All results below come from a machine-learned surrogate that estimates what the named method would give; none is a calculation or measurement. Some random noise has been added.

ML-estimated HSE06 | Cr substituting for Ge adjacent to Zn substituting for Ge in SiGe (F-43m) | binding energy (cost of moving the two defects far apart, all species neutral) | 0.4 eV
With ML-estimated r2SCAN+rVV10, the relaxed separation work for the Pt(111)/MgO(110) (rock salt structure) junction incorporating 12.6 atoms of F per square nanometre (remark: this method failed a lab check: a work of adhesion's change between two substrates) is 1.8 J/m2.
In the case of a defect pair in Si (Fd-3m) with an interstitial Cr atom next to Sr on the Si sublattice, the association energy (energy released on pairing, with all species neutral) from ML-estimated HSE06 is 2.3 eV.
In ML-estimated r2SCAN+rVV10, the separation energy per unit area (after relaxation, impurity kept on the side that minimizes the energy) associated with the TiAl(101)/TaN-ended Ta2N(11-21) (ε-Fe2N structure) stack with H at 0.69 monolayer coverage between the layers (remark: this method has passed no lab check, and failed one on pairs that react) is 2.6 J/m2.
Next is a single B atom replacing Ge at the interface of Ge(001) with an overlayer of amorphous Sc0.9Si0.1O1.55 (remark: an idealized interface; a learned potential made the glass), where ML-estimated r2SCAN puts the segregation energy per dopant atom at -1.77 eV.
